Approximate values from a learned model:

Calculations on Ni6SnGeS2 (C2/c) with ML-DFT-r2SCAN yield a Poisson's ratio ν of 0.337. With ML-DFT-r2SCAN, we obtain for orthorhombic Au5Ni4 (Immm) a B/G ratio of 3.99.